Estimates for ideal, clean interfaces

ML-predicted r²SCAN+rVV10 gives a SrTiO3 (100) (Pm-3m)/SrNiF6 (11-20) (R-3m) junction a work of separation of 1.3 J/m².

ML-predicted r²SCAN+rVV10 predicts that F-43m ZnTe(110) on Fd-3m La2Hf2O7(110) has a work of separation of 0.5 J/m².

ML-predicted r²SCAN+rVV10 gives an YSi2 (10-11) (P6/mmm)/Zr2Ni (211) (I4/mcm) junction a work of separation of 3.2 J/m².

ML-predicted r²SCAN+rVV10 gives the Al-ended LiAlO2 (101)–Pt3Sn (111) interface (remark: this method failed a lab check: a work of adhesion's change between two substrates) a work of separation of 1.3 J/m².

ML-predicted r²SCAN+rVV10 predicts that a Sc5Ge3 (0001) (P63/mcm)/Ti2GaN (0001) (P63/mmc) junction has a work of separation of 3.6 J/m².

ML-predicted r²SCAN+rVV10 predicts that Im-3m V(100) on I41/amd Zr9S2(001) has a work of separation of 3.7 J/m².

ML-predicted r²SCAN+rVV10 gives Au(001) on WSi2(110) (molybdenum disilicide structure) (remark: this method has passed no lab check, and failed one on pairs that react) a work of separation of 2.7 J/m².

ML-predicted r²SCAN+rVV10 predicts that Pnnm PtGe2(010) on Pm-3m LaZn(110) has a work of separation of 2.4 J/m².

ML-predicted r²SCAN+rVV10 predicts that an YSi (111) (Cmcm)/AuZn (110) (Pm-3m) junction has a work of separation of 2.1 J/m².

ML-predicted r²SCAN+rVV10 gives a Mo3Si (100) (Pm-3n)/LaN (100) (Fm-3m) junction (remark: this method failed a lab check: work of separation) a work of separation of 2.2 J/m².

ML-predicted r²SCAN+rVV10 predicts that an Y2C (0001) (R-3m)/Nd2O2Se (0001) (P-3m1) junction (remark: this method failed a lab check: work of separation) has a work of separation of 1.5 J/m².

ML-predicted r²SCAN+rVV10 predicts that a Rb2S (110) (Fm-3m)/YNiSb (110) (F-43m) junction has a work of separation of 1 J/m².